Machine-learning estimates, not calculations

Calculations on an α2-Ti3Al (0001)/cubic BAs (111)B junction with estimated r2SCAN+rVV10 (remark: this method failed a lab check: work of separation) yield a work of separation of 3 J/m².
With estimated r2SCAN+rVV10, we obtain for an orthorhombic IrSi (101)/orthorhombic InOF (101) junction (remark: this method failed a lab check: work of separation) a work of separation of 1.1 J/m².
Calculations on a rock-salt InTe (110)/hexagonal Pd2Si (10-10) junction with estimated r2SCAN+rVV10 yield a work of separation of 1.6 J/m².
Calculations on a hexagonal Be (10-11)/cubic TiRu (100) junction with estimated r2SCAN+rVV10 yield a work of separation of 4.4 J/m².
With estimated r2SCAN+rVV10, we obtain for a cubic BeS (100)/monoclinic ZnWO4 (010) junction a work of separation of 1.6 J/m².
With estimated r2SCAN+rVV10, we obtain for a tetragonal MgH2 (110)/hexagonal Sc2O2S (0001) junction a work of separation of 0.8 J/m².
With estimated r2SCAN+rVV10, we obtain for Fd-3m LaMg2(111) on P63/mmc LaSeF(10-12) (remark: this method failed a lab check: work of separation) a work of separation of 1.4 J/m².
Calculations on an orthorhombic CoGe2 (201)/cubic CoGa (110) junction with estimated r2SCAN+rVV10 yield a work of separation of 3.1 J/m².
Calculations on Pbam Ru5Si3(110) on P63/mmc Ta3AlC2(0001) with estimated r2SCAN+rVV10 yield a work of separation of 5.2 J/m².
With estimated r2SCAN+rVV10, we obtain for a M'-GdTaO4 (001)/tetragonal WO3 (001) junction a work of separation of 0.8 J/m².
Calculations on a hexagonal Co (10-11)/trigonal AgScSe2 (10-10) junction with estimated r2SCAN+rVV10 (remark: this method failed a lab check: work of separation) yield a work of separation of 1.9 J/m².
Calculations on a cubic SrPd2 (111)/rhombohedral Ga2O3 (01-12) junction with estimated r2SCAN+rVV10 (remark: this method failed a lab check: work of separation) yield a work of separation of 1.6 J/m².
With estimated r2SCAN+rVV10, we obtain for Fd-3m MgSc2S4(100) on P4/mmm TlAlF4(001) a work of separation of 0.2 J/m².
With estimated r2SCAN+rVV10, we obtain for Fm-3m Pt(111) on Fm-3m MgSe(100) (remark: this method failed a lab check: work of separation) a work of separation of 1.3 J/m².
Calculations on a L21 Co2FeAl (100)/rhombohedral La4Ti3O12 (0001) junction with estimated r2SCAN+rVV10 (remark: this method failed a lab check: work of separation) yield a work of separation of 1.4 J/m².
With estimated r2SCAN+rVV10, we obtain for a cubic Fe (110)/hexagonal MoN (10-10) junction a work of separation of 4.2 J/m².